Estimates for ideal, clean interfaces

According to ML-r2SCAN+rVV10, P-4m2 CdZnTe2(001) [zincblende (100)] on F-43m ZnTe(100) has a work of separation W_sep of 0.68 J/m^2. At the ML-r2SCAN+rVV10 level, tetragonal NbPd3(101) on trigonal Ta2C(10-10) shows a work of separation W_sep of 5.43 J/m^2. According to ML-r2SCAN+rVV10, bcc Cs(111) on high-temperature hexagonal BaAl2O4(0001) (remark: this method failed a lab check: work of separation) has a work of separation W_sep of 0.63 J/m^2. At the ML-r2SCAN+rVV10 level, 3C-Ag(111) on tetragonal Sn(110) shows a work of separation W_sep of 1.61 J/m^2. According to ML-r2SCAN+rVV10, P42/mnm MoO2(100) on Pnma GeSe(100) (remark: this method failed a lab check: work of separation) has a work of separation W_sep of 0.36 J/m^2. At the ML-r2SCAN+rVV10 level, CsCl-type YAg(111) on tetragonal Zr2Ni(110) shows a work of separation W_sep of 3.23 J/m^2. At the ML-r2SCAN+rVV10 level, orthorhombic TiSi(001) on trigonal Ag2BaS2(0001) (remark: this method failed a lab check: work of separation) shows a work of separation W_sep of 1.59 J/m^2. According to ML-r2SCAN+rVV10, trigonal Ti3O(10-10) on rosiaite-type PbSb2O6(11-20) (remark: this method failed a lab check: work of separation) has a work of separation W_sep of 4.68 J/m^2.